About these data: all values are estimated by a machine-learned model of the named method and are neither calculated nor measured. Some random noise has been added.

For Ag at an interstitial site at the boundary between Si(110) and a film of HfGa$_3$ (relaxed from COD 1522705) (remark: an idealized interface), estimated r2SCAN meta-GGA gives the energy of segregation (dopant at the optimal interface site minus dopant in the semiconductor) as -2.3 eV.
In this work, the complex binding energy for neutral defects (positive = bound) for a Si(O)-Sb(Sn) pair in tetragonal tin(II) oxide at the estimated HSE06 hybrid DFT level is about 0.74 eV.
In estimated HSE06 hybrid DFT, the E_bind (positive means attraction) for neutral pair from neutral constituents associated with a pair made of F at an interstitial site and a Mg dopant on a Si site (F_i–Mg_Si) in zinc-blende GeSi (F-43m, an ordered alloy) is 1.6 eV.
Applied to a single B interstitial located at the Si(001)/Rh$_2$Ge boundary (remark: an idealized interface), estimated r2SCAN meta-GGA gives the dopant segregation energy (positive if the dopant prefers the semiconductor interior to every interface site) as -4.10 eV.
If you need the association energy (isolated defects minus complex) for neutral pair from neutral constituents for the complex formed by a lithium interstitial and a platinum interstitial in alpha-quartz SiO2, estimated HSE06 hybrid DFT gives 1.7 eV.
Estimated binding energy of the complex (neutral pair from neutral constituents, isolated defects minus complex) for the Mn_Si-As_Si associate in diamond cubic Si (estimated HSE06 hybrid DFT): 1.9 eV.
Property: film-substrate work of separation (including relaxation, with the impurity remaining on the surface where it is more stable); system: the TiN(001)/C49-structured TiSi$_2$(111) interface after the addition of 4.4e14 atoms/cm² of O (remark: not checked against measurements); estimated r2SCAN meta-GGA value: 0.7 J/m2.
Density functional theory with estimated HSE06 hybrid DFT puts the binding energy E$_{b}$ for neutral defects (isolated defects minus complex) for a Ge–Al defect pair ($\mathrm{Ge_{Si}}$–$\mathrm{Al_{Si}}$) in diamond cubic silicon (Fd$\bar{3}$m) at 0.0 eV.
The estimated HSE06 hybrid DFT data give the binding energy (positive if they attract) (between neutral defects) for Au on the Y site paired with H in an interstitial position in cubic yttrium sesquioxide as 4.7 eV.
The value we adopt for the estimated r2SCAN meta-GGA relaxed work of separation (impurity left on the energetically preferred surface) of the Mo(110)-on-tetragonal zirconia-structured HfO$_2$(101) interface carrying H at 0.11 monolayer coverage (remark: not checked against measurements) is about 1.3 J/m2.
In this work, the impurity-modified work of separation for the Pb(001)/NiSi(011) boundary decorated with F at 12.6 atoms per nm² (remark: not checked against measurements) at the estimated r2SCAN meta-GGA level is 0.4 J/m2.
Estimated association energy (positive if bound) for neutral pair from neutral constituents for the Al-C pair (Al_i–C_i) in zinc blende Si0.5Ge0.5 (an ordered alloy) (estimated HSE06 hybrid DFT): 2.01 eV.
The estimated HSE06 hybrid DFT value of the full dissociation energy (cost of separating the cluster into a vacancy and individual dopants, all neutral) for the CZn3V cluster in Si (elemental silicon) is 5.3 eV.
